Predictions of a model fitted to DFT (not first-principles results)

| compound | space group | system | functional | remark | result |
|---|---|---|---|---|---|
| (Ge,Mo)O_x-inserted amorphous SiO2/HfO2 (inserted cations: 75% Ge, 25% Mo) | - | - | ML-DFT-r2SCAN | a learned potential made the glass; this method failed a lab check; the HfO2 is largely crystalline | shift in threshold voltage -0.145 V |
| trigonal Fe1 H2 V3 Zn1 | P-3m1, No. 164 | - | ML-DFT-r2SCAN | - | estimated bandgap 0.00 eV |
| interface of NaTa0.75Nb0.25O3 with NaTa0.5Nb0.5O3 grown on SrTiO3(001) | - | - | an ML model of a dielectric-dependent hybrid + spin-orbit coupling | this method failed a lab check | VBO (first layer − the second layer) -0.04 eV |
| Ir3Pt–a-Al2O3 interface | - | - | ML-DFT-r2SCAN | a learned potential made the glass | W_sep (unrelaxed) 1.34 J/m² |
| orthorhombic Ag1 Cu2 In2 Mg1 Y3 | Amm2, No. 38 | - | ML-DFT-r2SCAN | - | ω_p 3.72 eV |
| triclinic C11H17Br2N3Zn | P-1, No. 2 | - | ML-r2SCAN+rVV10 | - | electron effective mass m* 7.9 m_0 |
| amorphous Cu59Sn18W12Al11 oxide | - | - | ML-r2SCAN with HSE06's shift | a learned potential made the glass; this method failed a lab check | estimated Tauc gap energy E_T 3.53 eV |
| (Ag,Ba)O_x-inserted amorphous SiO2/HfO2 (inserted cations: 75% Ag, 25% Ba) | - | - | ML-DFT-r2SCAN | a learned potential made the glass; this method failed a lab check; the HfO2 is largely crystalline | shift in threshold voltage -1.099 V |
| cubic Mo1 O12 Ra4 Ta2 W1 | Fm-3m, No. 225 | - | ML-r2SCAN+U | - | m_h* 1.34 m_0 |
| GaP0.6875Sb0.3125/Si on GaAs(110) | - | - | ML-HSE06 + spin-orbit coupling | this method failed a lab check | CBO (second layer − the first layer) -0.67 eV |
| beryllium telluride (110) on tantalum disilicide (10-11) | - | - | ML-r2SCAN+rVV10 | this method failed a lab check | ideal work of separation 1.05 J/m² |
| PrIr2Si2 | P42/nmc | (001) surface | ML-DFT-r2SCAN | - | E_vac − E_F 2.49 eV |
| Mn7VHg8S8O48 | P312 | (0001) surface | ML-r2SCAN+U | - | IP 6.83 eV |
| rhombohedral chromium(III) fluoride (CrF3) | R-3c, No. 167 | at 300 K | ML-DFT-r2SCAN | - | lattice thermal conductivity without isotope scattering 19.3 W/(m·K) |
| tetragonal Ca1 La2 P2 | P4/mbm, No. 127 | - | ML-r2SCAN+rVV10 | - | E_form -1.44 eV atom⁻¹ |
| tetragonal Nd10 S19 | P42/n, No. 86 | P_S defect, in the growth that favours it most | ML-r2SCAN with HSE06 band edges | further charges may be stable | energy of defect formation with the Fermi level at the gap centre 1.15 eV |
| a-HfTe (atomic ratio Hf:Te = 6:94) | - | - | ML-r2SCAN+rVV10 | a learned potential made the glass | formation energy 0.03 eV atom⁻¹ |
| LaPd2Al8 | C2/m | - | ML-DFT-r2SCAN | - | K_0 101 GPa |
| cubic Cd1 O4 Y2 | Fd-3m, No. 227 | (311) facet | ML-r2SCAN+U+rVV10 | - | IP 4.49 eV |
| tetragonal Fe1 N8 Ni3 | I4/mcm, No. 140 | - | ML-DFT-PBEsol | - | electrical resistivity at 300 K 35.4 μΩ cm |
| trigonal F6 K1 Na1 Sn1 | P-31c, No. 163 | - | ML-r2SCAN+U | - | estimated bandgap 6.42 eV |
| a-Ti–Te–Nb–O (11.5 at.% Ti, 11.5 at.% Te, 8.9 at.% Nb and 68.2 at.% O) | - | - | ML-DFT-r2SCAN | a learned potential made the glass | DC dielectric constant 25.6 |
| orthorhombic Cu1 Pt3 Y4 | Pmm2, No. 25 | - | ML-DFT-r2SCAN | - | ω_p 4.12 eV |
| a-W–Ga–B–In–O (10.5 at.% W, 9.1 at.% Ga, 8.4 at.% B, 5.7 at.% In and 66.3 at.% O) | - | - | ML-r2SCAN+rVV10 | a learned potential made the glass | formation energy -2.16 eV atom⁻¹ |
| triclinic As1 Cu1 Mo3 O40 Sc17 W1 | P1, No. 1 | - | ML-DFT-HSE06 | - | estimated bandgap 1.97 eV |
| monoclinic C2 Fe1 O2 S2 | C2/m, No. 12 | - | ML-DFT-HSE06 | - | ε_inf 3.60 |
| monoclinic Ra1 Sr5 Te6 | C2/m, No. 12 | - | ML-r2SCAN and r2SCAN+rVV10 | - | ε_inf 5.33 |
| amorphous Si83Nb17 oxynitride with 80% N | - | - | ML-r2SCAN with HSE06's shift | a learned potential made the glass; this method failed a lab check | estimated Tauc gap energy E_T 3.29 eV |
| monoclinic Nb1 S3 Se1 W1 | Pm, No. 6 | - | ML-r2SCAN+rVV10 | - | ω_p 2.05 eV |
| LaCu6Si2 | P4/mmm | - | ML-r2SCAN+rVV10 | - | shear modulus 59 GPa |
| crystalline Mo3Au–a-Al2O3 interface, with 2 O/nm² at the interface | - | - | ML-DFT-r2SCAN | a learned potential made the glass | W_sep (unrelaxed) 1.97 J/m² |
| a-Hf–Ti–Y–O (19.7 at.% Hf, 7.6 at.% Ti, 7.3 at.% Y and 65.5 at.% O) | - | - | ML-r2SCAN+rVV10 | a learned potential made the glass | formation energy -3.70 eV atom⁻¹ |